Formula  Space group  System  Theory  Remark  Result
monolayer BiOCl on Ca2N  -  -  ML-r2SCAN+rVV10  -  unrelaxed work of separation W_sep 2.09 J/m2
cubic MgS (100)/hexagonal WSe2 (0001) interface  -  -  ML-r2SCAN+rVV10 with HSE06 band edges  -  valence-band edge of MgS above that of WSe2 -0.82 eV
SrV2O6  I-43m  -  ML-r2SCAN meta-GGA  without LO-TO splitting  ω_max(Γ) 990 cm-1
YTlAs2H4O8  Pmmn  -  ML-r2SCAN meta-GGA  -  estimated band gap 4.42 eV
BaPt2SnCd  P21/m  (100) surface plane  ML-RPBE  -  C adsorption energy (RPBE) 3.61 eV
Y8CuAl2  C2/m  -  ML-DFT (PBEsol)  -  estimated band gap 0.00 eV
Rb3AgMo2O8  P-3m1  -  ML-r2SCAN meta-GGA  -  effective mass of a hole (m*h) 15.5 m₀
amorphous aluminum silicon oxynitride (Si/(Al+Si) = 0.29, N/(N+O) = 0.13)  -  -  ML-r2SCAN meta-GGA  a learned potential made the glass  estimated gap with tail states 3.62 eV